Output of a DFT surrogate for materials that may not exist (not first-principles results).

Zr6Co2N (space group P2_1/c), neutral N vacancy, N-rich; ML-r2SCAN meta-GGA; defect formation energy: 4.1 eV
Pr2ZnPtO6 (space group P21/c), neutral O vacancy, O-rich; ML-r2SCAN meta-GGA; defect formation energy: 3.2 eV
NaMg5Cr4Si5O20(AsO4) (space group I-4c2), neutral O vacancy, O-rich; ML-r2SCAN+U; defect formation energy: 3.1 eV
NaCrSnS4 (space group Pm), neutral S vacancy, S-rich; ML-r2SCAN+rVV10; defect formation energy: 2.1 eV
LaHf5Nb6 (space group C2/m), neutral Nb vacancy, Nb-rich; ML-r2SCAN meta-GGA; defect formation energy: 1.7 eV
Ti8GeC7 (space group P-1), neutral Ge vacancy, Ge-rich; ML-r2SCAN meta-GGA; defect formation energy: 1.6 eV
antiperovskite Ti3AlN, neutral N vacancy, N-rich; ML-r2SCAN+rVV10; defect formation energy: 4.2 eV
SnCl4·8H2O (space group C2/c), neutral H vacancy, H-rich; ML-r2SCAN meta-GGA; defect formation energy: 2.4 eV
AuSi2As3 (space group Cc), neutral Au vacancy, Au-rich; ML-r2SCAN meta-GGA; defect formation energy: 0.5 eV
Y6C3Te2 (space group C2/m), neutral C vacancy, C-rich; ML-r2SCAN meta-GGA; defect formation energy: 1.8 eV
CFe2Pt9 (space group P4/mmm), neutral Pt vacancy, Pt-rich; ML-r2SCAN meta-GGA; defect formation energy: 0.9 eV
Ga3Fe10Cu3Si2Ru2 (space group R3m), neutral Cu vacancy, Cu-rich; ML-r2SCAN meta-GGA; defect formation energy: 0.5 eV
In2Ga7Te9 (space group C2/m), neutral Te vacancy, Te-rich; ML-r2SCAN meta-GGA; defect formation energy: 2.0 eV
TlGaAg2Te2Se2 (space group P-31m), neutral Te vacancy, Te-rich; ML-r2SCAN+rVV10; defect formation energy: 1.0 eV
Hf2Y (space group P6_3/mmc), neutral Hf vacancy, Hf-rich; ML-r2SCAN meta-GGA; defect formation energy: 2.2 eV
Na2Ca6Mn8H3Si15FeO45 (space group P1), neutral Si vacancy, Si-rich; ML-r2SCAN+U; defect formation energy: 2.7 eV
Zr2InAl2 (space group P4/mbm), neutral Al vacancy, Al-rich; ML-r2SCAN meta-GGA; defect formation energy: 1.8 eV
Ce8Gd2O19 (space group P-4m2), neutral O vacancy, O-rich; ML-r2SCAN+U; defect formation energy: 2.6 eV
CaRhPd2 (space group Cmcm), neutral Ca vacancy, Ca-rich; ML-r2SCAN meta-GGA; defect formation energy: 3.8 eV
Hf4CuSb (space group P4/mcc), neutral Hf vacancy, Hf-rich; ML-r2SCAN meta-GGA; defect formation energy: 2.7 eV
CuMg2AlSe4 (space group I-42m), neutral Se vacancy, Se-rich; ML-r2SCAN+rVV10; defect formation energy: 4.0 eV
Ni3Cl4Ge2 (space group P-62m), neutral Cl vacancy, Cl-rich; ML-r2SCAN meta-GGA; defect formation energy: 2.5 eV
RaSr2Ge2Si2Se (space group I4cm), neutral Se vacancy, Se-rich; ML-r2SCAN+rVV10; defect formation energy: 4.7 eV
Ga2ZrO5 (space group P2/c), neutral Ga vacancy, Ga-rich; ML-r2SCAN meta-GGA; defect formation energy: 8.6 eV
ordered Ba0.5Sr0.5PoPtO6 (space group C2), neutral O vacancy, O-rich; ML-r2SCAN meta-GGA; defect formation energy: 1.0 eV
ordered Zn0.25Mg0.75O (space group Cmmm), neutral O vacancy, O-rich; ML-r2SCAN meta-GGA; defect formation energy: 6.0 eV
SrTe3 (space group P-42_1m), neutral Te vacancy, Te-rich; ML-r2SCAN+rVV10; defect formation energy: 0.9 eV
Cr5Al2C3 (space group R-3m), neutral C vacancy, C-rich; ML-r2SCAN meta-GGA; defect formation energy: 0.7 eV
Ba2PdAl (space group R3m), neutral Ba vacancy, Ba-rich; ML-r2SCAN meta-GGA; defect formation energy: 1.8 eV
Sr2CuN (space group Cmcm), neutral N vacancy, N-rich; ML-r2SCAN meta-GGA; defect formation energy: 1.2 eV
Mn3SiNi11B (space group P4/nmm), neutral Mn vacancy, Mn-rich; ML-r2SCAN meta-GGA; defect formation energy: 2.2 eV
Ge2H5AgN3O4PS (space group P-1), neutral S vacancy, S-rich; ML-r2SCAN+rVV10; defect formation energy: 1.7 eV